Estimates, from a fitted model

For each compound: ML-estimated Debye temperature Θ_D [K]; ML-estimated formation enthalpy [eV/atom]
CaGe₂Nb₂, 350 -0.54
Sb6Cr6C, 310 -0.03
BaK₃Ga₅Se₁₀, 186 -1.15
CrRh₃, 476 -0.12
V₀.₁₁Nb₀.₈₉, 268 -0.03
HoBi2, 157 -0.67
Ce₃Ge₂Rh, 211 -0.92
Fe2Hf0.6Nb0.4, 400 -0.23
BaGa₂Co₂, 251 -0.28
Ni₀.₇₅Li₀.₂₅Ba₂Si₃, 282 -0.55
Fe₀.₆₇Cr₀.₃₃Sb₂, 284 -0.07
Gd₂Ge₅Pt₃, 261 -0.85
CeAlSi₀.₆₃Ge₀.₃₇ (I4₁md), 394 -0.71
BaSbPd, 196 -0.99
Nb₂Fe, 394 -0.05
AuP5O14, 331 -2.03